Neural-network predictions (not first-principles results)

With ML-r²SCAN+rVV10, we obtain for Y₃As₂Te (space group P2₁) a plasma frequency of 3.43 eV. With ML-r²SCAN, we obtain for amorphous Sr71Ti29 oxynitride with 74% N (remark: a learned potential made the glass) a static dielectric constant of 15.2. Calculations on K2Bi4O11 (space group C2/m) with ML-HSE yield an estimated band gap of 1.93 eV. Calculations on Si0.21875Ge0.75Sn0.03125/Al0.1875Ga0.8125As on GaAs(001) with ML-HSE06 with spin–orbit coupling (remark: this method failed a lab check) yield an electron barrier from the first layer into the second of 0.07 eV. With ML-r²SCAN+rVV10, we obtain for cubic ZrN(100) deposited on orthorhombic AuSn₄(010) (remark: this method failed a lab check) a work of separation of 1.37 J/m². With ML-HSE, we obtain for C₂₄H₂₆Cl₂CoN₄O₁₆ (space group P1̄) an estimated band gap of 3.37 eV. Calculations on amorphous Si93P7 oxide with ML-r²SCAN (remark: a learned potential made the glass) yield a static dielectric constant of 3.83. Calculations on Al₂Zn₄Ca (1 3 1) (space group Cmmm) with ML-r²SCAN yield a work function of 4.07 eV. Calculations on a LaAlO₃/Ba₀.₅Pb₀.₅Sn₀.₂₅Ti₀.₇₅O₃ heterostructure, strained to AgSbO₃ (001) with an ML model of a dielectric-dependent hybrid with spin–orbit coupling (remark: this method failed a lab check) yield a hole barrier from the first layer into the second of -0.69 eV. Calculations on Cd₂Li₄BaSi₂Se₄S₅ (space group P1̄) with ML-r²SCAN yield a formation energy of -1.21 eV per atom. With ML-HSE06 with spin–orbit coupling, we obtain for PdO₂ (palladium dioxide) (space group Pbca) a mean electron effective mass of 1.05 electron masses. With ML-r²SCAN, we obtain for P solute in Mo at 400 K a free energy of segregation to grain boundaries of -1.84 eV. Calculations on K3NiF6 (space group C2) with ML-r²SCAN+U and HSE06 yield an electronic permittivity of 2.08. Calculations on FeCr₃LiKO₈ (space group P312) with ML-r²SCAN yield an estimated band gap of 0.22 eV. With ML-r²SCAN with HSE06 band edges, we obtain for Cr3Ga on InGaAs2(001) (remark: this method failed a lab check) an electron barrier of -0.04 eV. With ML-r²SCAN, we obtain for Na11TiMn3P7 (space group P-6m2) an electronic permittivity of 7.25. With ML-r²SCAN, we obtain for La₂GeTe (1 0 0) (space group I4̄) a work function of 3.34 eV. With ML-HSE, we obtain for Ga₂SiS (space group P1) an electronic permittivity of 10.0. Calculations on InY₅P (space group P4/mmm) with ML-r²SCAN yield a plasma frequency of 2.36 eV. Calculations on GaZn₃Y₄ (0001) (space group R3̄m) with an ML model of the study of adsorption in HSE06 (starting from r²SCAN's structures) yield an adsorption energy of CO by HSE06 of -1.93 eV. With ML-r²SCAN+rVV10, we obtain for CaRbAsS₄ (space group P2₁/m) a hole mass of 1.29 m_e. With ML-r²SCAN, we obtain for Mn₃Ti on top of amorphous SiO₂ (remark: a learned potential made the glass) a unrelaxed work of separation of 2.28 J/m². With ML-r²SCAN+rVV10, we obtain for glassy Al₂O₃–ZrO₂–HfO₂–Y₂O₃ (50.8 mol% Al₂O₃, 32.8 mol% ZrO₂, 10.9 mol% HfO₂, 5.5 mol% Y₂O₃) (remark: a learned potential made the glass) a density of 4.47 g/cm³. With ML-r²SCAN, we obtain for crystalline NbZrN₂ on top of amorphous SiO₂ (remark: a learned potential made the glass; this method failed a lab check) an effective work function of 3.89 eV.